Estimated by a model fitted to DFT

| Formula | Space group | Case | Theory | Remark | Result |
|---|---|---|---|---|---|
| sapphire (aluminium oxide) | - | substitutional Cd on the Al site neighboring substitutional P on the O site | estimated HSE | - | binding energy of the complex for neutral pair from neutral constituents (positive means attraction) 2.66 eV |
| cubic calcium difluoride | - | substitutional Ti on the Ca site neighboring interstitial Na | ML-estimated HSE | - | binding energy of the complex for (Ti_Ca-Naᵢ)[+1] from Ti_Ca[0] + Naᵢ[+1] (positive means attraction) 0.43 eV |
| 4H-SiC | P63mc | Mg on C's site next to P on C's site | surrogate HSE | shallow levels aren't counted | ε(-1/0) − Ev 1.67 eV |
| wurtzite aluminium nitride | P6₃mc | migration of the As interstitial, q = +3 | surrogate HSE | - | migration barrier 1.68 eV |
| β-gallia | C2/m | migration of the As_O–V_O pair, q = +1 | ML-r²SCAN | - | migration barrier 2.88 eV |
| diamond cubic elemental silicon | Fd3̄m | Ag at a substitutional site neighboring interstitial Ni | estimated HSE | - | binding energy of the complex for (Ag_Si-Niᵢ)[+1] from Ag_Si[+1] + Niᵢ[0] (positive means attraction) 0.84 eV |
| wurtzite gallium(III) nitride | P6₃mc | substitutional Nb on the Ga site neighboring interstitial Ga | ML-HSE | - | binding energy of the complex for (Nb_Ga-Gaᵢ)[0] from Nb_Ga[0] + Gaᵢ[+1] + e⁻ (positive means attraction) 1.57 eV |
| o-hafnium dioxide | Pca2₁ | substitutional C on the Hf site neighboring substitutional Si on the Hf site | surrogate HSE | - | binding energy of the complex for (C_Hf-Si_Hf)[-4] from C_Hf[-2] + Si_Hf[-2] (positive means attraction) 1.25 eV |
| germanium-I | - | interstitial H neighboring interstitial Li | ML-predicted HSE | - | binding energy of the complex for Fermi level in the middle of the gap (positive means attraction) 0.77 eV |